Compound & Symmetry & Functional & Static dielectric constant κ \\
\hline
CuB2O4 & I-4 & ML-r2SCAN+U, with HSE06's ε∞ & 7.9 \\
monoclinic Ti$_2$NbWO$_8$ & No. 10 & ML-r2SCAN+U and HSE06 & 70 \\
orthorhombic CuAl$_4$O$_7$ & No. 63 & ML-r2SCAN and HSE06 & 7.7 \\
monoclinic K$_5$PdAuO$_2$ & No. 8 & ML-r2SCAN & 10.4 \\
orthorhombic RuAs$_2$ & No. 58 & ML-r2SCAN+rVV10 & 31.5 \\
Mn3Fe3Bi4Te3Se9 & P-1 & ML-r2SCAN & 37.8 \\
orthorhombic Mg$_4$V$_2$O$_9$ & No. 72 & ML-PBEsol+U & 8.5 \\
LiCuS & R-3m & ML-r2SCAN+rVV10 & 13.2 \\
Rb2SiB2Se6 & C2/m & ML-r2SCAN and r2SCAN+rVV10 & 7.4 \\
Sc(TeO3)F & Pnna & ML-r2SCAN & 12.6 \\
orthorhombic Mg$_2$CaCl$_6$ & No. 58 & ML-r2SCAN & 6.46 \\
triclinic CaMnGaO$_4$ & No. 1 & ML-r2SCAN+U and HSE06 & 12.6 \\
monoclinic Sr$_2$CaLa$_2$IrS$_6$O$_3$ & No. 14 & ML-r2SCAN and HSE06 & 17.5 \\
triclinic BaFe$_2$(P$_2$O$_7$)$_2$ & No. 2 & ML-r2SCAN+U and HSE06 & 9.2 \\
tetragonal HgZnSnO$_4$ & No. 91 & ML-r2SCAN & 13.5 \\
ZnSiP2 & I-42d & ML-HSEsol & 10.6 \\
monoclinic Pb$_2$InWO$_6$ & No. 14 & ML-r2SCAN+U and HSE06 & 58.3 \\
rhombohedral NaMg$_4$As$_3$ & No. 166 & ML-r2SCAN & 17.5 \\
orthorhombic La$_2$Y$_2$NiO$_7$ & No. 59 & ML-r2SCAN and HSE06 & 25.1 \\
tetragonal RbO$_3$ & No. 140 & ML-r2SCAN and HSE06 & 4.86 \\
K2W2O7 & P-1 & ML-r2SCAN & 8.9 \\
rhombohedral Li$_4$Sb$_3$VO$_{12}$ & No. 146 & ML-r2SCANh & 21.7 \\
monoclinic Sc$_2$InAg$_2$IrS$_7$ & No. 5 & ML-r2SCAN and r2SCAN+rVV10 & 15.4 \\
monoclinic SrGa$_2$As$_2$O$_7$ & No. 4 & ML-r2SCAN & 8.0 \\